At the ML-r²SCAN+U level, KCa2Fe23S2O41 (C2/m) shows a hole effective mass of 6 m_e.

According to ML-r²SCAN, triclinic SrCeCN2Br2 (P1, #1) has a hole effective mass of 26 m_e.

According to ML-r²SCAN+rVV10, monoclinic Ga2CuLiS2Se2 (C2, #5) has a hole effective mass of 1.1 m_e.

According to ML-r²SCAN+U, trigonal UTlBiCl6 (P-31c, #163) has a hole effective mass of 16 m_e.